Machine-learning estimates, not calculations

Compound	Symmetry	Case	Functional	Result
theta-Al2O3	-	O monovacancy complexed with interstitial vanadium	ML-HSE	binding energy (positive if they attract) (Fermi level at the valence band's top) -1.55 eV
wurtzite ZnO	P63mc	nearest-neighbour configuration of Fe occupying one Zn site and the Ga_Zn substitutional defect	ML-predicted HSE06	binding energy with pair and constituents neutral 0.02 eV
baddeleyite-type HfO2	-	complex of an extra, interstitial H atom and a Li_i interstitial	estimated HSE06	charge-conserving binding energy for H_i(+1) + Li_i(+1) → H_i–Li_i(+2) -0.09 eV
β-Si3N4	-	nearest-neighbor pair of a lithium interstitial and niobium replacing a silicon atom	ML-HSE06	binding energy (positive if they attract) (between neutral defects) 2.29 eV
SiGe, ordered as zinc blende (the real alloy is random)	-	As_Ge-As_Ge pair	estimated HSE06	neutral-state association energy -0.07 eV
bixbyite Y2O3	-	O_i defect as a nearest neighbour of C substituting for Y	ML-HSE06	pair binding energy at total charge -1 1.36 eV
rutile SnO2	P42/mnm	Mg at a Sn site beside Mg replacing a Sn atom	ML-predicted HSE06	energy gain upon Mg_Sn(0) + Mg_Sn(+1) → Mg_Sn–Mg_Sn(+1) 1.41 eV
monoclinic ZrO2	-	N on the O sublattice in the first coordination shell of a single Li interstitial	surrogate HSE06	complex binding energy for total charge +6 -0.24 eV
Hf0.5Zr0.5O2 in hafnia's polar orthorhombic form, with Hf and Zr in alternate (001) planes	-	nearest-neighbour configuration of Si occupying one Hf site and substitutional Ca on the Zr site	estimated HSE06	binding energy (positive if they attract) (Ca_Zr(0) + Si_Hf(0) → Ca_Zr–Si_Hf(0)) 1.27 eV
bixbyite In2O3	-	1NN complex of a single Nb atom replacing In with Ga substituting for In	ML-HSE06	binding energy when E_F lies at the conduction band's bottom 0.12 eV
wurtzite GaN	-	O_N-Ga_i pair	ML-HSE06	complex binding energy for total charge +2 -0.3 eV
diamond	-	B on C's site next to interstitial K	ML-predicted HSE06	binding energy (positive if they attract) (between neutral defects) 6.54 eV
4H-SiC	-	C monovacancy paired with In substituting for C at nearest-neighbour distance	ML-predicted HSE06	reaction energy gain for In_C(-1) + v_C(-1) → In_C–v_C(-2) 1.96 eV
rutile TiO2	-	Cu interstitial adjacent to the Hf_Ti substitutional defect	ML-predicted HSE06	complex binding energy, Hf_Ti(0) + Cu_i(+2) → Hf_Ti–Cu_i(+2) 0.01 eV
alpha-quartz SiO2	-	Nb on the Si sublattice next to the Ga-on-Si substitution	ML-HSE06	fixed-charge binding energy for Ga_Si(-1) + Nb_Si(-1) → Ga_Si–Nb_Si(-2) -0.74 eV
wurtzite BeO	-	nearest-neighbour configuration of Zn on the Be sublattice and F substituting for O	ML-estimated HSE06	neutral binding energy 1.44 eV
germanium	-	first-neighbour pair formed by interstitial Ni and Zn at a site normally held by Ge	ML-predicted HSE06	binding energy (positive if they attract) (Zn_Ge(-2) + Ni_i(0) + h⁺ → Zn_Ge–Ni_i(-1)) 0.69 eV
InGaZnO4	P2/m	silicon on the zinc site paired with a tin atom occupying an indium site, an ordered alloy	estimated HSE06	binding energy, neutral complex from neutral partners -0.65 eV
bixbyite Sc2O3	-	F on O's site next to Sr on Sc's site	ML-predicted HSE06	binding energy of the neutral pair 5.16 eV
cubic BAs	F-43m	Li_B-Si_B pair	ML-HSE06	neutral binding energy 2.02 eV
zinc-blende GaP	-	Sn on Ga's site next to interstitial O	estimated HSE06	binding energy in the neutral charge state -0.01 eV
cubic GaAs	-	interstitial C atom as a nearest neighbour of the In-on-Ga substitution	ML-predicted HSE06	binding energy associated with In_Ga(0) + C_i(+1) → In_Ga–C_i(+1) 0.16 eV
quartz-type GeO2	-	complex of substitutional Cd on the Ge sublattice and a N interstitial	ML-estimated HSE06	binding energy for Cd_Ge(+1) + N_i(+2) → Cd_Ge–N_i(+3) 1.03 eV
β-Ga2O3	-	titanium substituting for gallium beside titanium at a gallium site	estimated HSE06	binding energy (positive if they attract) (between neutral defects) 0 eV
molybdenite (MoS2)	P63/mmc	substitutional Ni on the Mo site as a nearest neighbour of a vacant Mo site	estimated HSE06	binding energy (positive if they attract) (Ni_Mo(0) + v_Mo(0) → Ni_Mo–v_Mo(0)) 1.01 eV
fluorite CeO2	-	Sc on Ce's site next to interstitial Co	ML-estimated HSE06	E_B (neutral) 3.26 eV
Ca1 F2	Fm-3m, no. 225	Mg at the Ca position adjacent to the vanadium interstitial	ML-estimated HSE06	E_bind ((Mg_Ca–vanadium_i)[+3] from Mg_Ca[+1] + vanadium_i[+2], isolated defects minus complex) -0.21 eV
Si-I	-	nearest-neighbor pair of a manganese interstitial and tellurium substituting for silicon	surrogate HSE06	neutral binding energy 0.8 eV
zinc-blende ZnS	F-43m	nearest-neighbor pair of a silicon atom occupying a sulfur site and a fluorine atom occupying a sulfur site	surrogate HSE06	pair binding energy at total charge -1 1.3 eV
cuprite Cu2O	-	nearest-neighbour pair of a single Cl interstitial and one Sr atom in place of a host Cu atom	ML-predicted HSE06	binding energy (attraction positive) for Sr_Cu(+1) + Cl_i(-1) → Sr_Cu–Cl_i(0) 1.01 eV
litharge-type SnO	-	one As atom in place of a host O atom paired with one W atom in place of a host Sn atom at nearest-neighbour distance	ML-HSE06	binding energy of the complex formed via As_O(-1) + W_Sn(+2) → As_O–W_Sn(+1) 0.9 eV
A-La2O3	-	Zr on the La sublattice directly beside one H atom in an interstitial position	ML-predicted HSE06	neutral-state association energy 3.49 eV